A fitted model's guesses for materials that may not exist (not calculations).

Calculations on Hg0.3125Cd0.6875Se0.375Te0.625/CdSe on InSb(110) with ML-HSE06 + spin-orbit coupling (remark: this method failed a lab check) yield a VBO (first layer relative to the second layer) of 0.47 eV. With ML-HSE06 + spin-orbit coupling, we obtain for the AlSb0.75As0.25/Mg0.875Hg0.125S heterojunction grown on InP(110) (remark: this method failed a lab check) a VBO (first layer relative to the second layer) of 2.28 eV. Calculations on the In0.1875Al0.0625Ga0.75As/Ge0.96875Si0.03125 heterojunction grown on Ge(110) with ML-HSE06 + spin-orbit coupling (remark: this method failed a lab check) yield a VBO (first layer relative to the second layer) of -0.49 eV. Calculations on CdTe/Hg0.4375Cd0.5625S0.6875Te0.3125 on InAs(110) with ML-HSE06 + spin-orbit coupling (remark: this method failed a lab check) yield a VBO (first layer relative to the second layer) of 0.61 eV. Calculations on In0.25Al0.75As0.4375Sb0.5625/In0.5Ga0.5As0.875P0.125 on InP(001) with ML-HSE06 + spin-orbit coupling (remark: this method failed a lab check) yield a VBO (first layer relative to the second layer) of 0.27 eV. Calculations on the GaSb0.9375As0.0625/In0.5625Al0.125Ga0.3125P heterojunction grown on GaAs(110) with ML-HSE06 + spin-orbit coupling (remark: this method failed a lab check) yield a VBO (first layer relative to the second layer) of 1.58 eV. Calculations on the InP0.4375As0.5625/Ga0.4375In0.5625As heterojunction grown on InP(001) with ML-HSE06 + spin-orbit coupling (remark: this method failed a lab check) yield a VBO (first layer relative to the second layer) of -0.10 eV. With ML-HSE06 + spin-orbit coupling, we obtain for the In0.5Al0.5As0.375P0.625/AlP0.3125As0.6875 heterojunction grown on Al0.75Ga0.25As(001) (remark: this method failed a lab check) a VBO (first layer relative to the second layer) of 0.16 eV. Calculations on Ge/Zn0.8125Cd0.1875Se on GaAs(001) with ML-HSE06 + spin-orbit coupling (remark: this method failed a lab check) yield a VBO (first layer relative to the second layer) of 1.40 eV. With ML-HSE06 + spin-orbit coupling, we obtain for the In0.375Ga0.625As0.0625Sb0.9375/InSb0.4375As0.5625 heterojunction grown on GaSb(110) (remark: this method failed a lab check) a VBO (first layer relative to the second layer) of 0.24 eV. Calculations on the In0.0625Al0.9375As0.9375P0.0625/In0.5Al0.25Ga0.25As heterojunction grown on In0.375Al0.625As(001) with ML-HSE06 + spin-orbit coupling (remark: this method failed a lab check) yield a VBO (first layer relative to the second layer) of -0.31 eV. Calculations on Si0.59375Ge0.40625/Si on Ge0.875Sn0.125(001) with ML-HSE06 + spin-orbit coupling (remark: this method failed a lab check) yield a VBO (first layer relative to the second layer) of 0.17 eV. With ML-HSE06 + spin-orbit coupling, we obtain for the Al0.0625Ga0.9375As0.5625Sb0.4375/Al0.3125Ga0.6875As0.4375Sb0.5625 heterojunction grown on Si0.5Ge0.5(001) (remark: this method failed a lab check) a VBO (first layer relative to the second layer) of -0.02 eV. With ML-HSE06 + spin-orbit coupling, we obtain for the AlAs/Al0.6875In0.3125P heterojunction grown on In0.125Ga0.875P(001) (remark: this method failed a lab check) a VBO (first layer relative to the second layer) of 0.38 eV. With ML-HSE06 + spin-orbit coupling, we obtain for the In0.625Ga0.375As0.8125P0.1875/Cd0.625Zn0.375S heterojunction grown on GaAs(001) (remark: this method failed a lab check) a VBO (first layer relative to the second layer) of 1.54 eV. With ML-HSE06 + spin-orbit coupling, we obtain for the InP/ZnTe0.75S0.25 heterojunction grown on MgSe(110) (remark: this method failed a lab check) a VBO (first layer relative to the second layer) of -0.16 eV. Calculations on GaAs0.1875Sb0.8125/AlAs on In0.5Al0.5P(110) with ML-HSE06 + spin-orbit coupling (remark: this method failed a lab check) yield a VBO (first layer relative to the second layer) of 1.61 eV. Calculations on the In0.125Al0.5Ga0.375As/In0.6875Al0.25Ga0.0625As heterojunction grown on GaAs0.9375Sb0.0625(110) with ML-HSE06 + spin-orbit coupling (remark: this method failed a lab check) yield a VBO (first layer relative to the second layer) of -0.37 eV. Calculations on AlAs/Hg0.625Zn0.375S on GaAs(001) with ML-HSE06 + spin-orbit coupling (remark: this method failed a lab check) yield a VBO (first layer relative to the second layer) of 0.40 eV. Calculations on the InSb/Zn0.5Cd0.5S0.25Se0.75 heterojunction grown on Si0.25Ge0.75(001) with ML-HSE06 + spin-orbit coupling (remark: this method failed a lab check) yield a VBO (first layer relative to the second layer) of 2.19 eV. Calculations on In0.5Ga0.5P/GaP on GaAs(110) with ML-HSE06 + spin-orbit coupling (remark: this method failed a lab check) yield a VBO (first layer relative to the second layer) of -0.12 eV. With ML-HSE06 + spin-orbit coupling, we obtain for the In0.25Ga0.75As0.6875Sb0.3125/Ga0.375In0.625As heterojunction grown on Si0.5Ge0.5(001) (remark: this method failed a lab check) a VBO (first layer relative to the second layer) of 0.35 eV. With ML-HSE06 + spin-orbit coupling, we obtain for In0.5625Ga0.4375As/In0.25Al0.75As0.8125Sb0.1875 on In0.625Al0.375As(110) (remark: this method failed a lab check) a VBO (first layer relative to the second layer) of 0.12 eV. Calculations on the Ga0.125In0.875As/Al0.75In0.25P heterojunction grown on Ge(110) with ML-HSE06 + spin-orbit coupling (remark: this method failed a lab check) yield a VBO (first layer relative to the second layer) of 1.19 eV.